Estimated by a model fitted to DFT

BaMg2As2(10-11) (P-3m1) with a CoSi(100) (P2_13) overlayer by ML-predicted r²SCAN+rVV10 (remark: this method failed a lab check: work of separation) => work of separation W_sep 1.6 J/m2
Ru(0001)–Re-ended ReB2(0001) interface by ML-predicted r²SCAN+rVV10 (remark: this method has passed no lab check, and failed one on pairs that react) => work of separation W_sep 5.6 J/m2
Nb2AlC(0001) (P6_3/mmc) with a Co2B(211) (I4/mcm) overlayer by ML-predicted r²SCAN+rVV10 => work of separation W_sep 5.5 J/m2
Pm-3m FeNi3(111) on F-43m AlSb(111)B by ML-predicted r²SCAN+rVV10 (remark: this method failed a lab check: work of separation) => work of separation W_sep 2.6 J/m2
Al(100) (Fm-3m) with a Zr(10-10) (P6_3/mmc) overlayer by ML-predicted r²SCAN+rVV10 => work of separation W_sep 3.4 J/m2
Ni3C(10-14) (R-3c) with an Ag(110) (Fm-3m) overlayer by ML-predicted r²SCAN+rVV10 => work of separation W_sep 2.9 J/m2
Sc5Ge3(10-10) (P6_3/mcm) with an Al(110) (Fm-3m) overlayer by ML-predicted r²SCAN+rVV10 => work of separation W_sep 2.4 J/m2
BiOI(001) (P4/nmm) with a CrB4(101) (Pnnm) overlayer by ML-predicted r²SCAN+rVV10 (remark: this method failed a lab check: work of separation) => work of separation W_sep 0.6 J/m2
Fm-3m Co2MnAl(100) on Fm-3m Pd(110) by ML-predicted r²SCAN+rVV10 => work of separation W_sep 4.7 J/m2
HoN(100) (Fm-3m) with an Os(10-10) (P6_3/mmc) overlayer by ML-predicted r²SCAN+rVV10 (remark: this method failed a lab check: work of separation) => work of separation W_sep 2.7 J/m2
LaVO4(010) (P2_1/c) with a Pt3Te4(0001) (R-3m) overlayer by ML-predicted r²SCAN+rVV10 (remark: this method failed a lab check: work of separation) => work of separation W_sep 0.3 J/m2
Pnma SrCO3(001) on Pn-3m Cu2O(110) by ML-predicted r²SCAN+rVV10 => work of separation W_sep 1.3 J/m2
NiAl(110)–Al-ended Ti3AlC2(0001) interface by ML-predicted r²SCAN+rVV10 (remark: this method has passed no lab check, and failed one on pairs that react) => work of separation W_sep 2.8 J/m2
P63/mmc Tb(0001) on Pm-3m SrTl(100) by ML-predicted r²SCAN+rVV10 => work of separation W_sep 2.3 J/m2
K2SiF6(111) (Fm-3m) with a VIr3(111) (Pm-3m) overlayer by ML-predicted r²SCAN+rVV10 (remark: this method failed a lab check: work of separation) => work of separation W_sep 0.4 J/m2
Ni(111)–PbO(001) interface by ML-predicted r²SCAN+rVV10 (remark: this method failed a lab check: a work of adhesion's change between two substrates) => work of separation W_sep 1.1 J/m2